Surrogate-model predictions

formula  space group  case  functional  remark  result
monoclinic hafnium dioxide  P21/c  Na–Y defect pair (NaHf–YHf)  ML-estimated DFT-HSE06  shallow levels aren't counted  (+/0) charge transition level above the VBM 0.49 eV
diamond cubic Si  Fd-3m  Se on Si's site next to interstitial Cr  ML-predicted DFT-HSE06  shallow levels aren't counted  (+/0) charge transition level above the VBM 1.03 eV
wurtzite aluminium nitride  -  C–O defect pair (C_Al–O_i)  estimated DFT-HSE06  shallow levels aren't counted  (-/3-) charge transition level above the VBM 5.16 eV
sapphire (aluminium oxide)  -  Cd–P defect pair (CdAl–PAl)  ML-estimated DFT-HSE06  shallow levels aren't counted  (2+/+) charge transition level above the VBM 0.21 eV
β-Ga2O3  C2/m  C on O's site next to Ge on Ga's site  estimated DFT-HSE06  shallow levels aren't counted  (5+/+) charge transition level above the VBM 1.95 eV
alpha-quartz silicon dioxide  -  Be–F defect pair (Be_Si–F_i)  surrogate DFT-HSE06  shallow levels aren't counted  (2-/3-) charge transition level above the VBM 4.76 eV
wurtzite gallium(III) nitride  -  C–C defect pair (C_N–C_i)  estimated DFT-HSE06  shallow levels aren't counted  (0/-) charge transition level above the VBM 2.7 eV